Approximate values from a learned model for real and hypothetical materials (not calculations)

[ML-r²SCAN+rVV10 with HSE06 band edges] Pm-3m Ni3Ge(100) on P42/nmc ZrO2(101) (remark: this method failed a lab check): electron barrier = 1.91 eV
[ML-r²SCAN+rVV10 with HSE06 band edges] tetragonal FePt(100)/c-BN(110) Schottky contact (remark: this method failed a lab check): electron barrier = 2.97 eV
[ML-r²SCAN+rVV10 with HSE06 band edges] Pm-3m HoHg(110) on I-42m Zr3GeO8(101) (remark: this method failed a lab check; 4f levels left out): electron barrier = 0.92 eV
[ML-r²SCAN+rVV10 with HSE06 band edges] rutile RuO2(110)/cubic Si(111) Schottky contact (remark: this method failed a lab check): electron barrier = 0.64 eV
[ML-r²SCAN+rVV10 with HSE06 band edges] monoclinic CoGe(100)/cubic RbI(100) Schottky contact (remark: this method failed a lab check): electron barrier = 2.03 eV
[ML-r²SCAN+rVV10 with HSE06 band edges] Fm-3m LaMg3(100) on Ia-3 Dy2O3(110) (remark: this method failed a lab check; 4f levels left out): electron barrier = 0.93 eV
[ML-r²SCAN+rVV10 with HSE06 band edges] body-centered tetragonal In(101)/rock-salt NaH(100) Schottky contact (remark: this method failed a lab check): electron barrier = 2.26 eV
[ML-r²SCAN+rVV10 with HSE06 band edges] delafossite PtCoO2(01-12)/monoclinic HfSe3(001) Schottky contact (remark: this method failed a lab check): electron barrier = 0.19 eV